Surrogate-model predictions

Task: estimate the surrogate HSE06 result for the +1 state of the interstitial F atom in 3C-SiC.
Answer: migration barrier 2.74 eV